Compound	Symmetry	Method	Result
ordered Hf2Si3.5Ge0.5As3	Pc	ML-r²SCAN	interband part of Im ε(ω) at a photon energy of 0.5 eV 29.7
LiBa2IO6	Fm-3m	ML-r2SCAN shifted to the HSE06 gap	RI at 589 nm 1.91
In3GaH6	Fm-3m	ML-r²SCAN	E(VB) − E(VB−1) 0.347 eV
ordered Mo0.4W0.6S2	P-1	ML-r2SCAN and r2SCAN+rVV10	sub-gap reflectivity R 0.280
NaCd2AlF8	Cmmm	ML-r2SCAN shifted to the HSE06 gap	ideal solar cell efficiency for a 0.5 μm thick absorber with direct absorption only 0.0 %
La4IrAg2	C2/m	ML-r²SCAN	spontaneous magnetization 0.036 T
Hf8Al3Fe2Co5Cu	P6_3/mmc	ML-r²SCAN	C33 232 GPa
Ge2GaSb	R3m	ML-r²SCAN	C13 29 GPa
Ti2C	Pn-3m	ML-r²SCAN	interband part of Im ε(ω) at a photon energy of 1.5 eV 20.1
HgAgGa4	P4/mmm	ML-r²SCAN	C66 9.9 GPa
La2Pd3Ge3	Pmmm	ML-r²SCAN	700–1350 nm absorption cross section per volume of a sphere in water in the small-particle limit 6.96 μm²/μm³
Cd2InSbCl4	Cm	ML-r2SCAN+rVV10	energy of formation including the spin-orbit interaction -1.00 eV atom⁻¹